{"compound": "NaLi2YBi2", "space_group": "P-3m1", "system": "Bi vacancy", "method": "ML-r²SCAN with HSE06 band edges", "remark": "further charges may be stable", "transition level above valence band (0/-1) [eV]": 0.45}
{"compound": "Ga16As34S50 glass", "method": "ML-r²SCAN+D3", "remark": "a learned potential made the glass", "formation energy [eV/atom]": -0.26}
{"compound": "CaB2O4", "space_group": "Pbcn", "method": "ML-r²SCAN+rVV10", "static permittivity": 7.2}
{"compound": "TeCl", "space_group": "#12", "system": "(100) slab", "method": "ML-r²SCAN+rVV10", "surface energy [J/m²]": 0.16}
{"compound": "AlxGa1−xN (x = 0.6875)/InxAl1−xN (x = 0.1875) heterojunction, pseudomorphic on GaN(10−10)", "method": "ML-HSE06 + spin-orbit coupling", "remark": "this method failed a lab check", "hole barrier from the first layer into the second [eV]": -0.08}
{"compound": "FeAuF4", "space_group": "#140", "method": "ML-HSE06", "estimated band gap [eV]": 2.18}
{"compound": "amorphous Si74Zr26 oxide", "method": "ML-r2SCAN", "remark": "a learned potential made the glass", "static dielectric constant": 6.21}
{"compound": "rhenium(0001)–α-cristobalite-type silica(111) interface", "method": "ML-r²SCAN+rVV10 with HSE06 band edges", "electron barrier [eV]": 4.54}
{"compound": "NaSi2VO6", "space_group": "C2/c", "method": "ML-r²SCAN+U and HSE06", "electronic permittivity": 3.04}
{"compound": "chalcopyrite lithium aluminum ditelluride", "method": "ML-r²SCAN and r²SCAN+rVV10", "static permittivity": 7.7}
{"compound": "LaAl0.75Sc0.25O3/CaHf0.5Ti0.5O3 on SrTiO3(001)", "method": "an ML model of a dielectric-dependent hybrid + spin-orbit coupling", "remark": "this method failed a lab check", "electron barrier from the first layer into the second [eV]": -1.35}
{"compound": "monolayer phosphorene contacted by molybdenum(110)", "method": "ML-r²SCAN+rVV10", "unrelaxed work of separation [J/m²]": 4.83}
{"compound": "Cs3Cd4Sb3Cl5F15", "space_group": "I-42m", "method": "ML-r2SCAN", "mean electron mass [electron masses]": 1.17}
{"compound": "Ba9Mg3Nb6Sb2O32", "space_group": "#194", "method": "ML-r2SCAN", "electronic permittivity": 4.26}
{"compound": "La2ScTaO7", "space_group": "#74", "method": "ML-HSE06", "electronic permittivity": 4.25}
{"compound": "β-(AlxGa1−x)2O3 (x = 0.375)/β-(AlxGa1−x)2O3 (x = 0.75) heterojunction, pseudomorphic on β-Al0.25Ga1.75O3(010)", "method": "an ML model of a dielectric-dependent hybrid + spin-orbit coupling", "remark": "this method failed a lab check", "electron barrier from the first layer into the second [eV]": 0.71}